Surrogate-model predictions

* Ta$_{2}$Si(101) (I4/mcm) grown on HfN(100) (Fm$\bar{3}$m): ML-estimated r2SCAN+rVV10 work of separation (WoS) 3.2 J m⁻²
* Sn(101) (I4$_{1}$/amd) grown on Cu$_{2}$SnTe$_{3}$(010) (Imm2): ML-estimated r2SCAN+rVV10 work of separation (WoS) 0.56 J m⁻²
* NiSb(10$\bar{1}$0) (P6$_{3}$/mmc) grown on BaMg$_{2}$P$_{2}$(0001) (P$\bar{3}$m1): ML-estimated r2SCAN+rVV10 (remark: this method failed a lab check: work of separation) work of separation (WoS) 0.92 J m⁻²
* ZrTe(11$\bar{2}$0) (P$\bar{6}$m2) grown on Fe(100) (Im$\bar{3}$m): ML-estimated r2SCAN+rVV10 work of separation (WoS) 2.1 J m⁻²
* P3121 AlPO4(0001) on R-3 ZnTiO3(0001): ML-estimated r2SCAN+rVV10 work of separation (WoS) 1.99 J m⁻²
* P-6m2 InSe(0001) on P-3m1 MgCl2(0001): ML-estimated r2SCAN+rVV10 work of separation (WoS) 0.15 J m⁻²
* KMgF$_{3}$(110) (Pm$\bar{3}$m) grown on Cu$_{3}$TaS$_{4}$(110) (P$\bar{4}$3m): ML-estimated r2SCAN+rVV10 work of separation (WoS) 0.68 J m⁻²
* SnS$_{2}$(0001) (P$\bar{3}$m1) grown on SrCN$_{2}$(11$\bar{2}$0) (R$\bar{3}$m): ML-estimated r2SCAN+rVV10 work of separation (WoS) 0.39 J m⁻²
* NbIr$_{3}$(100) (Pm$\bar{3}$m) grown on Cr$_{2}$AlC(0001) (P6$_{3}$/mmc): ML-estimated r2SCAN+rVV10 work of separation (WoS) 5.92 J m⁻²
* RuO$_{2}$(100) (P4$_{2}$/mnm) grown on BP(110) (F$\bar{4}$3m): ML-estimated r2SCAN+rVV10 (remark: this method failed a lab check: work of separation) work of separation (WoS) 4.66 J m⁻²
* YSi$_{2}$(10$\bar{1}$0) (P6/mmm) grown on Th$_{2}$N$_{2}$Te(103) (I4/mmm): ML-estimated r2SCAN+rVV10 (remark: this method failed a lab check: work of separation) work of separation (WoS) 1.08 J m⁻²
* Nb$_{3}$Pt(110) (Pm$\bar{3}$n) grown on Cu(110) (Fm$\bar{3}$m): ML-estimated r2SCAN+rVV10 work of separation (WoS) 4.44 J m⁻²
* P63/mmc Zr2InN(0001) on P6/mmm YbSi2(10-11): ML-estimated r2SCAN+rVV10 work of separation (WoS) 3.2 J m⁻²
* Ag(111) on RhSi(001) (FeSi structure): ML-estimated r2SCAN+rVV10 (remark: this method has passed no lab check, and failed one on pairs that react) interfacial cleavage energy 2.12 J m⁻²
* NiSi$_{2}$(110) (Fm$\bar{3}$m) grown on YB$_{12}$(111) (Fm$\bar{3}$m): ML-estimated r2SCAN+rVV10 work of separation (WoS) 3.04 J m⁻²
* Rb$_{2}$Se(111) (Fm$\bar{3}$m) grown on HfSe$_{2}$(0001) (P$\bar{3}$m1): ML-estimated r2SCAN+rVV10 work of separation (WoS) 0.24 J m⁻²
* Cu$_{3}$Sn(001) (Pmmn) grown on NiSi$_{2}$(111) (Fm$\bar{3}$m): ML-estimated r2SCAN+rVV10 work of separation (WoS) 1.61 J m⁻²
* SnSe(100) (Pnma) grown on HfO$_{2}$(210) (Pca2$_{1}$): ML-estimated r2SCAN+rVV10 work of separation (WoS) 0.67 J m⁻²
* Pm-3m YAg(110) on Cmcm MgTi2O5(001): ML-estimated r2SCAN+rVV10 (remark: this method failed a lab check: work of separation) work of separation (WoS) 2.25 J m⁻²
* LuMg(100) (Pm$\bar{3}$m) grown on Mo$_{2}$B(001) (I4/mcm): ML-estimated r2SCAN+rVV10 work of separation (WoS) 3.38 J m⁻²
* NbAs(001) (I4$_{1}$md) grown on Rb$_{2}$S$_{3}$(010) (Cmc2$_{1}$): ML-estimated r2SCAN+rVV10 (remark: this method failed a lab check: work of separation) work of separation (WoS) 3.01 J m⁻²
* Hf$_{2}$S(10$\bar{1}$2) (P6$_{3}$/mmc) grown on Zn(0001) (P6$_{3}$/mmc): ML-estimated r2SCAN+rVV10 work of separation (WoS) 2.64 J m⁻²
* PdCu$_{3}$(111) (Pm$\bar{3}$m) grown on Ba$_{5}$Nb$_{4}$O$_{15}$(0001) (P$\bar{3}$m1): ML-estimated r2SCAN+rVV10 (remark: this method failed a lab check: work of separation) work of separation (WoS) 0.7 J m⁻²
* Cu$_{3}$Au(111) (Pm$\bar{3}$m) grown on Nb(110) (Im$\bar{3}$m): ML-estimated r2SCAN+rVV10 work of separation (WoS) 3.69 J m⁻²